Machine-learning estimates for known or invented materials

| crystal | theory | remark | result |
|---|---|---|---|
| 3C-SiC–amorphous P0.9Sr0.1O2.35 interface | ML-r2SCAN with hybrid band edges | a learned potential made the glass; this method failed a lab check | ΔE_c (P0.9Sr0.1O2.35 relative to 3C-SiC) 3.93 eV |
| 4H-SiC–amorphous In0.8Ba0.2O1.4 interface | ML-r2SCAN with hybrid band edges | a learned potential made the glass; this method failed a lab check | ΔE_c (In0.8Ba0.2O1.4 relative to 4H-SiC) -1.85 eV |
| Ge–amorphous Ta0.7Al0.3O2.2 interface | ML-r2SCAN with hybrid band edges | a learned potential made the glass; this method failed a lab check | ΔE_c (Ta0.7Al0.3O2.2 relative to Ge) 1.91 eV |
| Si–amorphous Si0.9Er0.1O1.95 interface | ML-r2SCAN with hybrid band edges | a learned potential made the glass; this method failed a lab check; 4f levels left out | ΔE_c (Si0.9Er0.1O1.95 relative to Si) 2.81 eV |
| monolayer MoSe2–amorphous Be0.6Zr0.4O1.4 interface | ML-r2SCAN with hybrid band edges | a learned potential made the glass; this method failed a lab check | ΔE_c (Be0.6Zr0.4O1.4 relative to MoSe2) 2.20 eV |
| amorphous Si1O0.44N1.04 on Si | ML-r2SCAN with hybrid band edges | a learned potential made the glass; this method failed a lab check | ΔE_c (Si1O0.44N1.04 relative to Si) 2.10 eV |
| amorphous Hf0.9Ta0.1O1.49As0.37 on GaN | ML-r2SCAN with hybrid band edges | a learned potential made the glass; this method failed a lab check | ΔE_c (Hf0.9Ta0.1O1.49As0.37 relative to GaN) 1.16 eV |
| 4H-SiC–amorphous Al0.5Hf0.5O1.07N0.46 interface | ML-r2SCAN with hybrid band edges | a learned potential made the glass; this method failed a lab check | ΔE_c (Al0.5Hf0.5O1.07N0.46 relative to 4H-SiC) 0.49 eV |
| monolayer WS2–amorphous Sr0.8Hf0.2S1.2 interface | ML-r2SCAN with hybrid band edges | a learned potential made the glass; this method failed a lab check | ΔE_c (Sr0.8Hf0.2S1.2 relative to WS2) 2.43 eV |
| Ge–amorphous Ta0.7Mg0.3O2.05 interface | ML-r2SCAN with hybrid band edges | a learned potential made the glass; this method failed a lab check | ΔE_c (Ta0.7Mg0.3O2.05 relative to Ge) 2.07 eV |
| monolayer MoS2–amorphous Ga0.6Nb0.4O1.9 interface | ML-r2SCAN with hybrid band edges | a learned potential made the glass; this method failed a lab check | ΔE_c (Ga0.6Nb0.4O1.9 relative to MoS2) 0.97 eV |
| amorphous Er0.5Zr0.5O1.5N0.17 on GaN | ML-r2SCAN with hybrid band edges | a learned potential made the glass; this method failed a lab check; 4f levels left out | ΔE_c (Er0.5Zr0.5O1.5N0.17 relative to GaN) 1.30 eV |
| amorphous La0.8Ge0.2O1.16N0.29 on GaN | ML-r2SCAN with hybrid band edges | a learned potential made the glass; this method failed a lab check | ΔE_c (La0.8Ge0.2O1.16N0.29 relative to GaN) 1.30 eV |
| GaN–amorphous Zr0.8Sn0.2O1.71N0.19 interface | ML-r2SCAN with hybrid band edges | a learned potential made the glass; this method failed a lab check | ΔE_c (Zr0.8Sn0.2O1.71N0.19 relative to GaN) 0.63 eV |
| Ge7Sn–amorphous Y0.9Ti0.1O1.55 interface | ML-r2SCAN with hybrid band edges | a learned potential made the glass; this method failed a lab check | ΔE_c (Y0.9Ti0.1O1.55 relative to Ge7Sn) 2.93 eV |
| 4H-SiC–amorphous CaO interface | ML-r2SCAN with hybrid band edges | a learned potential made the glass; this method failed a lab check | ΔE_c (CaO relative to 4H-SiC) -0.60 eV |
| amorphous Si0.8Zr0.2O2 on InGaAs2 | ML-r2SCAN with hybrid band edges | a learned potential made the glass; this method failed a lab check | ΔE_c (Si0.8Zr0.2O2 relative to InGaAs2) 4.21 eV |
| InGaAs2–amorphous Si0.7Ca0.3O1.7 interface | ML-r2SCAN with hybrid band edges | a learned potential made the glass; this method failed a lab check | ΔE_c (Si0.7Ca0.3O1.7 relative to InGaAs2) 3.97 eV |
| monolayer WS2–amorphous Ti0.6Sm0.4O1.8 interface | ML-r2SCAN with hybrid band edges | a learned potential made the glass; this method failed a lab check; 4f levels left out | ΔE_c (Ti0.6Sm0.4O1.8 relative to WS2) 1.33 eV |
| 4H-SiC–amorphous Hf0.8Sc0.2O1.63N0.18 interface | ML-r2SCAN with hybrid band edges | a learned potential made the glass; this method failed a lab check | ΔE_c (Hf0.8Sc0.2O1.63N0.18 relative to 4H-SiC) 0.58 eV |
| AlGaAs2–amorphous Si0.8Ge0.2O2 interface | ML-r2SCAN with hybrid band edges | a learned potential made the glass; this method failed a lab check | ΔE_c (Si0.8Ge0.2O2 relative to AlGaAs2) 2.14 eV |
| monolayer MoSe2–amorphous Al0.5Si0.5N1.17 interface | ML-r2SCAN with hybrid band edges | a learned potential made the glass; this method failed a lab check | ΔE_c (Al0.5Si0.5N1.17 relative to MoSe2) 1.31 eV |
| GaN–amorphous Al0.9Ba0.1O1.45 interface | ML-r2SCAN with hybrid band edges | a learned potential made the glass; this method failed a lab check | ΔE_c (Al0.9Ba0.1O1.45 relative to GaN) 2.54 eV |
| Ge–amorphous Ti0.8Si0.2O1.71N0.19 interface | ML-r2SCAN with hybrid band edges | a learned potential made the glass; this method failed a lab check | ΔE_c (Ti0.8Si0.2O1.71N0.19 relative to Ge) 1.28 eV |
| SiGe3–amorphous Ti0.9Si0.1O2 interface | ML-r2SCAN with hybrid band edges | a learned potential made the glass; this method failed a lab check | ΔE_c (Ti0.9Si0.1O2 relative to SiGe3) 0.84 eV |
| monolayer MoTe2–amorphous Sc2Ti2O7 interface | ML-r2SCAN with hybrid band edges | a learned potential made the glass; this method failed a lab check | ΔE_c (Sc2Ti2O7 relative to MoTe2) 0.75 eV |
| monolayer WS2–amorphous Tb2O3 interface | ML-r2SCAN with hybrid band edges | a learned potential made the glass; this method failed a lab check; 4f levels left out | ΔE_c (Tb2O3 relative to WS2) 2.91 eV |
| monolayer WSe2–amorphous Hf0.8Si0.2O1.2 interface | ML-r2SCAN with hybrid band edges | a learned potential made the glass; this method failed a lab check | ΔE_c (Hf0.8Si0.2O1.2 relative to WSe2) 1.69 eV |
| amorphous Nb0.7Al0.3O2.2 on 4H-SiC | ML-r2SCAN with hybrid band edges | a learned potential made the glass; this method failed a lab check | ΔE_c (Nb0.7Al0.3O2.2 relative to 4H-SiC) -0.09 eV |
| In2AsP–amorphous Ca2Ta2O7 interface | ML-r2SCAN with hybrid band edges | a learned potential made the glass; this method failed a lab check | ΔE_c (Ca2Ta2O7 relative to In2AsP) 2.96 eV |
| GaN–amorphous Mg0.6Y0.4O1.2 interface | ML-r2SCAN with hybrid band edges | a learned potential made the glass; this method failed a lab check | ΔE_c (Mg0.6Y0.4O1.2 relative to GaN) 1.12 eV |
| monolayer MoSe2–amorphous Zn0.6Zr0.4O0.85N0.37 interface | ML-r2SCAN with hybrid band edges | a learned potential made the glass; this method failed a lab check | ΔE_c (Zn0.6Zr0.4O0.85N0.37 relative to MoSe2) 1.24 eV |